ML estimates for known or invented materials

When the neutral Vac_Ga defect in ordered Sr₀.₅Ca₁.₅SmGa₆ (space group Pnnm) (μ_Ga at the Ga-rich limit) is calculated with ML-r²SCAN, the defect formation energy is 1.28 eV.